Approximate values from a learned model for possibly hypothetical materials (not calculations)

Q: What does ML-r2SCAN give for RuMgSbS6 (space group P-1)?
A: The electron band mass is 1.50 m_0.